Estimated by a model fitted to DFT

{"formula": "CrB4(100) (Pnnm) grown on ZnS(110) (F-43m)", "xc": "ML-r2SCAN+rVV10", "remark": "this method failed a lab check: work of separation", "work of separation (WoS) [J m-2]": 2.61}
{"formula": "ZrS(001) (P4/nmm) grown on SiO2(001) (P4_12_12)", "xc": "ML-r2SCAN+rVV10", "remark": "this method failed a lab check: work of separation", "work of separation (WoS) [J m-2]": 1.41}
{"formula": "Mn2Au(110) (I4/mmm) grown on CdS(111)A (F-43m)", "xc": "ML-r2SCAN+rVV10", "remark": "this method failed a lab check: work of separation", "work of separation (WoS) [J m-2]": 1.21}
{"formula": "Cu2GeTe3(101) (Imm2) grown on Pd2Si(10-10) (P-62m)", "xc": "ML-r2SCAN+rVV10", "work of separation (WoS) [J m-2]": 1.84}
{"formula": "Zr(0001)–Sr-ended SrHfO3(101) (orthorhombic perovskite type) interface", "xc": "ML-r2SCAN+rVV10", "remark": "this method failed a lab check: a work of adhesion's change between two substrates", "interfacial cleavage energy [J m-2]": 1.58}
{"formula": "TiSi2(010) (Fddd) grown on ZnTe(111)A (F-43m)", "xc": "ML-r2SCAN+rVV10", "remark": "this method failed a lab check: work of separation", "work of separation (WoS) [J m-2]": 1.04}
{"formula": "Hf2Si(101) (I4/mcm) grown on Cu(111) (Fm-3m)", "xc": "ML-r2SCAN+rVV10", "work of separation (WoS) [J m-2]": 3.21}
{"formula": "Nb5N6(0001) (P6_3/mcm) grown on Pd13Te3(111) (Fd-3m)", "xc": "ML-r2SCAN+rVV10", "work of separation (WoS) [J m-2]": 2.99}
{"formula": "HoHg(111) (Pm-3m) grown on AlN(10-10) (P6_3mc)", "xc": "ML-r2SCAN+rVV10", "remark": "this method failed a lab check: work of separation", "work of separation (WoS) [J m-2]": 2.38}
{"formula": "F-43m SiC(100) on P42/nmc HgI2(001)", "xc": "ML-r2SCAN+rVV10", "work of separation (WoS) [J m-2]": 1.94}
{"formula": "Pd(110) (Fm-3m) grown on CuMnAs(001) (P4/nmm)", "xc": "ML-r2SCAN+rVV10", "work of separation (WoS) [J m-2]": 3.93}
{"formula": "Ca3Ti2O7(110) (Cmc2_1) grown on Si2N2O(100) (Cmc2_1)", "xc": "ML-r2SCAN+rVV10", "work of separation (WoS) [J m-2]": 2.8}
{"formula": "AlInAs2(001) (P-4m2) [zincblende (100)] grown on ZnCr2O4(100) (Fd-3m)", "xc": "ML-r2SCAN+rVV10", "work of separation (WoS) [J m-2]": 1.7}
{"formula": "Bi2Ru2O7(100) (Fd-3m) grown on Pb(110) (Fm-3m)", "xc": "ML-r2SCAN+rVV10", "work of separation (WoS) [J m-2]": 1.31}
{"formula": "Cr3C2(001) (Pnma) grown on Ba3As2O8(01-12) (R-3m)", "xc": "ML-r2SCAN+rVV10", "remark": "this method failed a lab check: work of separation", "work of separation (WoS) [J m-2]": 0.96}
{"formula": "RbLuS2(0001) (R-3m) grown on MoTe2(0001) (P6_3/mmc)", "xc": "ML-r2SCAN+rVV10", "work of separation (WoS) [J m-2]": 0.22}
{"formula": "Fm-3m VN(100) on Pm-3m TmAu(110)", "xc": "ML-r2SCAN+rVV10", "work of separation (WoS) [J m-2]": 2.15}
{"formula": "Pm-3m FeNi3(100) on Im-3m V(110)", "xc": "ML-r2SCAN+rVV10", "work of separation (WoS) [J m-2]": 6.42}
{"formula": "Zr2Ni(211) (I4/mcm) grown on Fe(111) (Im-3m)", "xc": "ML-r2SCAN+rVV10", "work of separation (WoS) [J m-2]": 4.7}
{"formula": "P-3m1 CaCd2As2(0001) on R-3m Sb2Te2Se(0001)", "xc": "ML-r2SCAN+rVV10", "work of separation (WoS) [J m-2]": 0.51}
{"formula": "TmMg(100) (Pm-3m) grown on Ti2AlC(0001) (P6_3/mmc)", "xc": "ML-r2SCAN+rVV10", "work of separation (WoS) [J m-2]": 2.97}
{"formula": "MoO2(100) (P4_2/mnm) grown on ScAlN2(110) (Pmc2_1) [wurtzite (10-10)]", "xc": "ML-r2SCAN+rVV10", "remark": "this method failed a lab check: work of separation", "work of separation (WoS) [J m-2]": 2.24}
{"formula": "ZnCl2(100) (Pna2_1) grown on ZrO2(111) (Fm-3m)", "xc": "ML-r2SCAN+rVV10", "work of separation (WoS) [J m-2]": 0.93}
{"formula": "Na(100) (Im-3m) grown on PtSi(011) (Pnma)", "xc": "ML-r2SCAN+rVV10", "work of separation (WoS) [J m-2]": 1.55}